Estimates from a network trained on simulations for possibly hypothetical materials (not first-principles results):

Task: estimate the ML-DFT (r2SCAN) result for Ca5Ge2 (R3m, #160).
Answer: resistivity–mean free path product (ρλ) 176 ×10⁻¹⁶ Ω m²

Q: What does ML-r²SCAN+U give for Ba2CoUO6 (I4/mmm)?
A: The magnon bandwidth is 6.0 meV.

Q: What does ML-r²SCAN+rVV10 give for TaSe2Cl2 (C2/m, #12) (T/K = 300)?
A: The phonon thermal conductivity κ_ph in grains of size 100 nm is 2.74 W/m-K.

Q: What does ML-HSE06 + SOC give for In0.625Ga0.375As/In0.25Ga0.75As0.4375Sb0.5625 on GaSb(001)?
A: The predicted energy gap of In0.625Ga0.375As is 0.236 eV.

Q: What does ML-DFT (r2SCAN) give for Sn2Zn (Pnma)?
A: The abs. cross section per particle volume (small sphere in water, 700–1350 nm) is 1.98 μm²/μm³.

Task: estimate the ML-DFT (r2SCAN) result for a neutral magnesium vacancy (VMg) in PtMg2Sc2 (I4/mmm, #139) (Mg-rich growth conditions).
Answer: net moment change 0.00 μB

Task: estimate the ML-DFT (r2SCAN) result for AgZnAl4ZrMg (P4/mmm, #123).
Answer: abs. cross section per particle volume (small sphere in water, 700–1350 nm) 4.16 μm²/μm³

Task: estimate the ML-DFT (r2SCAN) result for Zn6PtCu2 (Immm).
Answer: dielectric loss factor ε″ at 633 nm wavelength 15.9

Q: What does ML-HSE06, of the electrons alone, at long wavelengths give for Ca3SrBa3O7 (P21/c, #14)?
A: The birefringence is 0.007.

Q: What does ML-DFT (r2SCAN) give for Mg4AgPd3Y2 (P-4m2, #115)?
A: The abs. cross section per particle volume (small sphere in water, 400–700 nm) is 33.5 μm²/μm³.

Task: estimate the ML-DFT (r2SCAN) result for Te6PtGa (Pm-3).
Answer: heat of formation with spin-orbit effects included -0.17 eV/atom

Task: estimate the ML-DFT (r2SCAN) result for Li3Sc2Sn3 (P63/mcm).
Answer: predicted energy gap including spin-orbit interaction 0.00 eV

Q: What does ML-r²SCAN shifted to the HSE06 gap give for MgKRbO2 (I4mm, #107)?
A: The n_⊥c (λ = 589 nm) is 1.70.

Q: What does ML-hybrid DFT (HSE06) give for NiCuTl5Al5Se16 (P-42m, #111)?
A: The predicted min. direct gap (incl. SOC) is 0.84 eV.

Task: estimate the ML-r²SCAN+rVV10 result for Sn2CdBeS4 (I-42m, #121).
Answer: F_vib(1000 K) -387 meV/atom

Q: What does ML-DFT (r2SCAN) give for Ba2Ir6GaB (P3m1)?
A: The interband contribution to ε_2 at 0.5 eV is 57.

Task: estimate the ML-r²SCAN+rVV10 result for the Sr-terminated SrZrO3(010)/NiAl(110) interface (remark: this method failed a lab check).
Answer: contact angle 116 degrees

Q: What does ML-r²SCAN+rVV10 give for NaCeSn2Se4 (P2/m)?
A: The energy distance from the lowest conduction band to the next is 0.07 eV.

Q: What does ML-DFT (r2SCAN) give for the (2 0 1) surface of CdCu2SiO2S2 (C2, #5) (from the bulk band edges)?
A: The electron affinity (EA) is 4.26 eV.

Task: estimate the ML-r²SCAN+rVV10 result for Ca4P2S (I-42d, #122).
Answer: predicted hydrostatic deformation potential of the lowest direct gap (dE/d ln V) 1.28 eV

Q: What does ML-DFT (r2SCAN) give for MnRh4Zn (C2/m)?
A: The ratio of bulk to shear moduli (K/G) is 2.19.

Q: What does ML-DFT (r2SCAN) give for Nb5As2Se2 (C2/m, #12)?
A: The mass per unit volume is 7.67 g/cm3.

Q: What does ML-r²SCAN+rVV10 give for Pnma CoB(110) on P21/m MoTe2(001)?
A: The minimum interfacial distance is 2.30 angstrom.

Q: What does ML-DFT (r2SCAN) give for SmMgSi (P-62m)?
A: The C13 is 45 GPa.

Task: estimate the ML-r²SCAN+rVV10 result for Fm-3m La(111) on Pm-3m CoAl(110).
Answer: Φ(La) − Φ(CoAl) -1.63 eV

Q: What does ML-DFT (r2SCAN) give for Al2ZnNi3 (Pm, #6)?
A: The real permittivity ε′ at 633 nm is -3.9.

Task: estimate the ML-DFT (r2SCAN) result for Ni9Fe9Sb2Te2As2 (P4/mmm, #123).
Answer: C12 62 GPa

Task: estimate the ML-DFT (r2SCAN) result for TaBa3Sb4 (P3m1).
Answer: abs. cross section per particle volume (small sphere in water, 700–1350 nm) 4.33 μm²/μm³

Q: What does ML-DFT (r2SCAN) give for AlCu4La2Te3 (P-4m2, #115)?
A: The C12 is 51 GPa.

Task: estimate the ML-DFT (r2SCAN) result for Au3SrGe2 (C2/m, #12).
Answer: volume 21.2 Å^3/atom

Task: estimate the ML-r²SCAN+rVV10 shifted to the HSE06 gap result for BeN2H6Se4 (P21, #4).
Answer: maximum theoretical PV efficiency for a 0.5-micrometer-thick absorber (direct absorption only) 18.7 %

Q: What does ML-DFT (r2SCAN) give for Na4TeOsO6 (C2/c)?
A: The energy difference from the first conduction band to the next with the same spin is 0.02 eV.